Approximate values from a learned model for materials that may not exist.

Within ML-r²SCAN, a (51-2) slab of LuNa2SeCl9 (Cm) is found to have a surface energy of 0.11 J/m².

Within ML-r²SCAN, a (010) slab of PdSc (Cmcm) is found to have a surface energy of 1.24 J/m².